Estimates, from a fitted model

# ML-estimated refractive index; ML-estimated volume per atom [Å³ per atom]
TbCu2AsO6 is 1.94 12.6
SrMgGeO4 is 1.69 14.2
CdSO5F2 is 1.50 15.4
BaAg2O2 is 2.26 18.5
NCl4FeF3 (Pm-3m, No. 221) is 1.74 21
Ca0.3888Ni0.0162Sr0.336Ba0.259F2 is 1.43 15.6
MnAsH4NF8 is 1.42 11.5
Na2BaS2O12H8 is 1.50 11.1
N3Nd3Se2Si is 2.71 19.0
Rb2CuCl4(H2Se)2 is 1.76 22
HBrO3 is 1.76 13.0
SrMg(SiO3)2 is 1.67 11.6
ScAs5O14 is 1.74 13.5
CaI2H12O6 is 1.63 12.6
Na14ZnSO11 (P212121, No. 19) is 1.57 13.9
CuBiS2O7Cl is 1.88 14.4
Pb0.5595Cu0.0295Cd0.292Sr0.119F2 is 1.67 15.4
KHgCl3(H2O)2 is 1.64 16.8
LuHBr2 is 2.06 22
NH4PdCl3 is 1.87 14.4
CaSi2(AuO4)2 is 1.92 13.3
As2SeF14 is 1.39 14.7
ClISr is 1.89 32
Cs6Co3NiCl14 is 1.67 30
ICl5 is 2.02 30
Li8WC2S2N6 is 1.94 13.2
(OH4)2ZnCl6 is 1.55 15.5
Rb3Cu2H4S2Cl7 is 1.71 22
NaFe(CO3)2 is 1.82 10.6
Rb2PbBr6 is 2.00 35
Cs2Mn2Se3O12 is 1.69 16.8
In2SiO5 is 1.86 12.3